formula & symmetry & case & functional & remark & result \\
\hline
rhombohedral Al3 Sc4 & R$\bar{3}$ & - & ML-r2SCAN & - & hydrostatic bulk modulus 75 GPa \\
triclinic Ba3 Cd1 Ge4 In4 N12 & P1 & - & ML-DD-r2SCANH with spin-orbit coupling & - & excess of the least direct gap over the band gap by DD-r2SCANH 0.015 eV \\
amorphous indium-gallium-germanium-tellurium (22 at.% In, 19 at.% Ga, 19 at.% Ge and 40 at.% Te) & - & - & ML-r2SCAN+rVV10 & a learned potential made the glass & mean bond length 2.721 Å \\
SrCo2Zn2 & C2/c & - & ML-r2SCAN & - & reflectance (450 nm) 52.2 % \\
monoclinic As1 O3 Y1 & P2$_1$/c & at 300 K & ML-r2SCAN+rVV10 & - & frequency below which heat is carried (90%) 160 cm-1 \\
orthorhombic Ca2 N10 Sc1 Zr7 & Cmmm & - & ML-r2SCAN & - & states at Fermi level 0.215 per eV per atom \\
tetragonal Ba1 Br1 O1 & P4/nmm & - & ML-r2SCAN & - & elastic constant (C12) 31 GPa \\
P63/mmc CuS(0001) on C2/c Y2GeO5(20-1) & - & - & ML-r2SCAN+rVV10 with HSE06 band edges & this method failed a lab check & hole barrier 3.91 eV \\
hexagonal Bi1 Cu1 N2 Sc4 & P$\bar{6}$m2 & - & ML-r2SCAN & - & absorption of a small sphere in water (700 to 1350 nm) 7.03 μm²/μm³ \\
monoclinic Al1 Ge1 Pt2 & P2$_1$ & - & ML-r2SCAN & - & highest plasma frequency 4.28 eV \\
hexagonal Ir1 Mo2 Y3 & P6$_3$/mmc & - & ML-r2SCAN & - & resistivity times mean free path along best axis 14.2 ×10⁻¹⁶ Ω m² \\
tetragonal Au1 Pt3 Zn2 & P4/mmm & - & ML-r2SCAN & - & colour CIELAB (L*) 80.6 \\
ScRh$_3$/H-terminated diamond(001) interface & - & - & ML-r2SCAN with HSE06 band edges & this method failed a lab check & hole barrier 1.05 eV \\
La2Mg3AuGa4 & P-4m2 & - & ML-r2SCAN & - & bulk over shear modulus 1.79 \\
trigonal Ga3 La1 Mn2 & P$\bar{3}$m1 & - & ML-r2SCAN & - & Poisson ratio 0.233 \\
Rb2Sc5In14Ni16 & I4mm & - & ML-r2SCAN+rVV10 & - & volume 18.5 Å³/atom \\